Estimated by a model fitted to DFT

## Ir (110) grown on Ti5Si3 (10-11)
ML-predicted r2SCAN+rVV10 results
ideal work of separation (W_sep): 6 J/m2

## CoGa (111) grown on LaPb3 (100)
ML-predicted r2SCAN+rVV10 results
ideal work of separation (W_sep): 2.7 J/m2

## ZnGeO3 (0001) grown on GaSb (111)A
ML-predicted r2SCAN+rVV10 results
ideal work of separation (W_sep): 0.8 J/m2

## YGe (010) grown on NbB2 (10-11)
ML-predicted r2SCAN+rVV10 results
ideal work of separation (W_sep): 2.7 J/m2